According to ML-r²SCAN, the Au$_3$Ca–a-Al$_2$O$_3$ interface (remark: a learned potential made the glass; this method failed a lab check) has an effective work function of 3.75 eV.
At the ML-r2SCAN+rVV10 with HSE06 band edges level, a film of HoS (100) (Fm$\bar{3}$m) on Ge (110) (Fd$\bar{3}$m) (remark: this method failed a lab check; 4f levels left out) shows an electron barrier of 1.01 eV.
At the ML-r2SCAN+rVV10 level, KYGeS4 (P2_1/m, monoclinic) shows a hole mass of 0.93 m_e.
At the ML-HSE06 with spin–orbit coupling level, the GaP–GaSb$_{0.125}$P$_{0.875}$ heterointerface on a (001) GaAs substrate (remark: this method failed a lab check) shows a hole barrier from the first layer into the second of -0.21 eV.